Machine-learning estimates, not calculations

Compound	Space group	Case	Functional	Result
rutile stannic oxide	P4₂/mnm	substitutional C on the Sn site complexed with the vanadium interstitial	estimated HSE06	E_bind (> 0 is attractive) for (C_Sn–vanadiumᵢ) (q = +2) from C_Sn (q = 0) + vanadiumᵢ (q = +2) 2.03 eV
2H-molybdenum(IV) sulfide	P6₃/mmc	substitutional Ta on the Mo site complexed with substitutional Y on the Mo site	ML-predicted HSE06	E_bind (> 0 is attractive) for (Ta_Mo–Y_Mo) (q = -2) from Ta_Mo (q = -1) + Y_Mo (q = -1) -0.48 eV